Estimated by a model fitted to DFT

At the surrogate HSE06 level, a nearest-neighbor pair of a missing O atom and a Cu atom occupying an Al site in α-Al2O3 shows a neutral binding energy of 5.41 eV.
At the surrogate HSE06 level, Al on Zr's site next to Lu on Zr's site in baddeleyite (ZrO2) shows a binding energy (positive if they attract) (between neutral defects) of 1.43 eV.
According to ML-HSE06, the P-on-Hf substitution with the O vacancy as its nearest neighbour in monoclinic HfO2 has a stabilization energy of the pair in P_Hf(-2) + v_O(0) → P_Hf–v_O(-2) of 1.68 eV.